orthorhombic AlBi3S6 (space group Cmc21, #36), for T = 300 K / ML-r2SCAN+rVV10 / median mean free path (MFP) of heat-conducting phonons: 6 nm
monoclinic AlGaLi2S4 (space group P21, #4), for T = 300 K / ML-r2SCAN+rVV10 / median mean free path (MFP) of heat-conducting phonons: 124 nm
orthorhombic SnGeSi2 (space group I212121, #24), for T = 300 K / ML-DFT (r2SCAN) / median mean free path (MFP) of heat-conducting phonons: 576 nm
Fe3(YO3)F3 (space group P63/m), at 300 K / ML-r2SCAN+U / median mean free path (MFP) of heat-conducting phonons: 18 nm
orthorhombic ScCoZnO4 (space group Imma, #74), for T = 300 K / ML-r2SCAN+U / median mean free path (MFP) of heat-conducting phonons: 134 nm
trigonal RhNaRb2H6 (space group P-3m1, #164), for T = 300 K / ML-DFT (r2SCAN) / median mean free path (MFP) of heat-conducting phonons: 21 nm
monoclinic BaSiGeSe2S2 (space group P21/c, #14), for T = 300 K / ML-r2SCAN+rVV10 / median mean free path (MFP) of heat-conducting phonons: 25 nm
tetragonal BiSrO2I (space group P42/mmc, #131), for T = 300 K / ML-DFT (r2SCAN) / median mean free path (MFP) of heat-conducting phonons: 12 nm
Tb2CuTi4O12 (space group P-1), at 300 K / ML-DFT (r2SCAN) / median mean free path (MFP) of heat-conducting phonons: 31 nm
AgAsTeO6 (space group P312), at 300 K / ML-DFT (r2SCAN) / median mean free path (MFP) of heat-conducting phonons: 8 nm
monoclinic Hg2P3I (space group C2/c, #15), for T = 300 K / ML-DFT (r2SCAN) / median mean free path (MFP) of heat-conducting phonons: 16 nm
CsSc3F10 (space group Pmma), at 300 K / ML-DFT (r2SCAN) / median mean free path (MFP) of heat-conducting phonons: 4 nm
rhombohedral Fe2V3NbO12 (space group R-3c, #167), for T = 300 K / ML-DFT (r2SCAN) / median mean free path (MFP) of heat-conducting phonons: 11 nm
cubic Al3Rb4Ge3O12I (space group P-43n, #218), for T = 300 K / ML-DFT (r2SCAN) / median mean free path (MFP) of heat-conducting phonons: 21 nm
La3Cu3As4 (space group I-43d), at 300 K / ML-r2SCAN+rVV10 / median mean free path (MFP) of heat-conducting phonons: 19 nm
rhombohedral Sc2Se2S (space group R-3m, #166), for T = 300 K / ML-r2SCAN+rVV10 / median mean free path (MFP) of heat-conducting phonons: 42 nm